formula & symmetry & method & mean longitudinal polar phonon [meV] \\
\hline
orthorhombic S1 Se2 Zn3 & Immm & ML-r2SCAN & 30 \\